Machine-learning estimates, not calculations

Crystal	Symmetry	System	Theory	Remark	Result
monoclinic HfO2	P21/c	Cd on Hf's site next to interstitial Fe	surrogate HSE	shallow levels aren't counted	E_c − ε(+/0) 3.22 eV
alpha-Al2O3	R-3c	Al on O's site next to a vacancy of O	ML-HSE	shallow levels aren't counted	E_c − ε(2+/+) 4.49 eV
rutile SnO₂	P4₂/mnm, No. 136	substitutional bromine on the oxygen site complexed with substitutional zinc on the tin site	ML-predicted HSE	shallow levels aren't counted	E_c − ε(3+/+) 2.39 eV
ordered Hf₀.₅Zr₀.₅O₂	Pc, No. 7	substitutional copper on the hafnium site complexed with a native zirconium interstitial, ordered alloy	estimated HSE	shallow levels aren't counted	E_c − ε(2+/+) 3.79 eV